Estimates for ideal, clean interfaces

ML-estimated r2SCAN+rVV10 run on YRh₂(111) on a MgAg(111) substrate finished: ideal work of separation = 2.89 J m-2
ML-estimated r2SCAN+rVV10 run on Pm-3m TlCl(110) on P21/c LaTaO4(001) finished: ideal work of separation = 0.95 J m-2
ML-estimated r2SCAN+rVV10 run on Cmcm TiSi2(001) on I41/a SrMoO4(101) (remark: this method failed a lab check: work of separation) finished: ideal work of separation = 0.69 J m-2
ML-estimated r2SCAN+rVV10 run on Ca(111)/MgGa₂O₄(001) (spinel type) stack (remark: this method failed a lab check: a work of adhesion's change between two substrates) finished: ideal work of separation = 1.48 J m-2